* ScNi/diamond (111) interface: ML-r2SCAN interface energy 2.34 J/m²
* tetragonal Cr5B3 (112)/rhombohedral IrF3 (11-20) junction: ML-r2SCAN+rVV10 (remark: this method failed a lab check) work of separation 4.00 J/m²
* PbCuPuS3 in P21/m, (100) surface, from the bulk band edges: ML-r2SCAN+rVV10 ionization potential 4.01 eV
* cubic Fe (100) on a monoclinic LaTaO4 (100) substrate: ML-r2SCAN+rVV10 with HSE06 band edges (remark: this method failed a lab check) electron barrier 0.53 eV
* Ge1 O2 Sr1 in P4/n, No. 85: ML-r2SCAN hole mass 1.06 m_e
* LaCu3Se3 in P-31m, La migration by the vacancy mechanism, charge: 2, path: the easiest: ML-HSE06 on a learned potential's paths migration barrier 1.56 eV
* bilayer TaMn2Cl3: ML-r2SCAN+rVV10 (remark: this method failed a lab check) work of separation 0.257 J/m²
* amorphous SiO2/HfO2 with an oxide layer of 50% La and 50% Ga: ML-r2SCAN (remark: a learned potential made the glass; this method failed a lab check; the HfO2 is largely crystalline) threshold shift -0.363 V
* R-3m SrCN2(01-12) on F-43m AlAs(110): ML-r2SCAN+rVV10 (remark: this method failed a lab check) work of separation 1.16 J/m²
* Ir2 Mg11 in I-43m, No. 217, (100) slab: an ML model of the study of adsorption in HSE06 (starting from r2SCAN's structures) adsorption energy of COOH by HSE06 -1.80 eV
* a-As–Sb–Se–S (8 at.% As, 34 at.% Sb, 9 at.% Se and 49 at.% S): ML-r2SCAN+rVV10 (remark: a learned potential made the glass) density 4.17 g/cm³
* a-PbTiOx (Pb:Ti = 80:20): ML-r2SCAN+rVV10 (remark: a learned potential made the glass) Young's modulus 34.5 GPa
* CoSeO3·H2O in P21/c: ML-r2SCAN+U+rVV10 (remark: without LO-TO splitting) highest zone-center phonon 3618 cm-1
* AgCu4(AsO4)3 in C2/c: ML-r2SCAN (remark: without LO-TO splitting) highest zone-center phonon 861 cm-1
* Ag1 Ir2 Y3 in P4/mmm, No. 123: ML-r2SCAN bulk modulus 106 GPa
* amorphous Si12Te88: ML-HSE06 (remark: a learned potential made the glass) predicted gap without tail states 1.30 eV
* Sc2Cu2AgRu3Au2 in Pmmm: ML-r2SCAN bulk modulus 163 GPa
* Ba3 O4 Pb1 in Pmn21, No. 31, (100) slab: ML-r2SCAN surface energy 0.35 J/m2
* amorphous Zr48Hf27Si25 oxide: ML-r2SCAN+rVV10 (remark: a learned potential made the glass) density 5.73 g/cm³
* MgHfTe2 in P63/mmc: ML-DD-RSH-CAM with spin-orbit coupling predicted band gap 0.28 eV
* Bi1 Fe2 O10 Sb1 Sr2 in I41md, No. 109: ML-r2SCAN formation energy -1.92 eV/atom
* R-3m RbLaO2(0001) on R-3c LaAlO3(10-14): ML-r2SCAN+rVV10 with HSE06 band edges valence offset (film less substrate) 4.30 eV
* Zn4SeS3 in Pmn21: ML-HSEsol static dielectric constant 8.4
* Ag1 F6 K1 in R-3, No. 148, (01-12) slab, from the bulk band edges: ML-r2SCAN ionization potential 9.52 eV
* Au1 Pt1 Zn4 in Immm, No. 71: ML-r2SCAN formation energy -0.31 eV/atom
* Au3 Mo12 Ti10 V5 in P4/mmm, No. 123: ML-r2SCAN predicted band gap 0.00 eV
* Fm-3m Pd(111) on Pmc21 InGaN2(010) [wurtzite (10-10)]: ML-r2SCAN+rVV10 with HSE06 band edges (remark: this method failed a lab check) electron barrier 0.46 eV
* In0.25Ga0.75As0.125P0.875–AlAs heterointerface (substrate: GaAs(001)): ML-HSE06 + spin-orbit coupling (remark: this method failed a lab check) electron barrier from the first layer into the second -0.13 eV
* a-SiMgOx (Si:Mg = 88:12): ML-r2SCAN (remark: a learned potential made the glass) static dielectric constant 4.40
* ordered Zn0.75Hg0.25Cu2GeO4 in P-1, No. 2, neutral O vacancy, O-rich conditions: ML-r2SCAN formation energy 2.92 eV
* Ga1 Li5 S4 in P21/m, No. 11: ML-r2SCANh static dielectric constant 11.8
* Cu1 F8 In1 Na2 in C2/c, No. 15: ML-HSE06 predicted band gap 3.56 eV